1. tetragonal AlAu5Sr (space group P4/mmm): ML-r²SCAN (remark: without LO-TO splitting) highest optical phonon frequency at Γ 248 1/cm
2. trigonal BaGa2SnTe5 (space group P-3m1): ML-r²SCAN+rVV10 (remark: without LO-TO splitting) highest optical phonon frequency at Γ 226 1/cm
3. rhombohedral Cs6O6U (space group R-3m): ML-r²SCAN (remark: without LO-TO splitting) highest optical phonon frequency at Γ 610 1/cm
4. hexagonal CGaTi2 (space group P63/mmc): ML-r²SCAN (remark: without LO-TO splitting) highest optical phonon frequency at Γ 656 1/cm
5. rhombohedral CaHfN2 (space group R-3m): ML-r²SCANh (remark: without LO-TO splitting) highest optical phonon frequency at Γ 628 1/cm
6. LiTbW2O8 (space group P-62m): ML-r²SCAN (remark: without LO-TO splitting) highest optical phonon frequency at Γ 938 1/cm
7. tetragonal Cl4Cs2Mg (space group P-42m): ML-r²SCAN (remark: without LO-TO splitting) highest optical phonon frequency at Γ 354 1/cm
8. Y2GeMoO8 (space group I-4): ML-r²SCAN (remark: without LO-TO splitting) highest optical phonon frequency at Γ 852 1/cm
9. monoclinic Mg2NbRb3Se2Te3 (space group C2): ML-r²SCAN+rVV10 (remark: without LO-TO splitting) highest optical phonon frequency at Γ 329 1/cm
10. hexagonal LuNa3O7Si2 (space group P63/m): ML-r²SCAN (remark: without LO-TO splitting) highest optical phonon frequency at Γ 1077 1/cm
11. trigonal GeMn8PtS20Sb2 (space group P-3m1): ML-r²SCAN+rVV10 (remark: without LO-TO splitting) highest optical phonon frequency at Γ 366 1/cm
12. tetragonal Al2CuLiO4 (space group I-4): ML-r²SCAN (remark: without LO-TO splitting) highest optical phonon frequency at Γ 798 1/cm
13. cubic Ba2C3Ga2O9 (space group I213): ML-r²SCAN (remark: without LO-TO splitting) highest optical phonon frequency at Γ 1536 1/cm
14. monoclinic CoSc2Te4 (space group Cm): ML-r²SCAN+rVV10 (remark: without LO-TO splitting) highest optical phonon frequency at Γ 245 1/cm
15. rhombohedral BaCaHgTe6Zn3 (space group R-3m): ML-r²SCAN (remark: without LO-TO splitting) highest optical phonon frequency at Γ 224 1/cm
16. KTiO(NO3)3 (space group Pnnm): ML-r²SCAN+rVV10 (remark: without LO-TO splitting) highest optical phonon frequency at Γ 1637 1/cm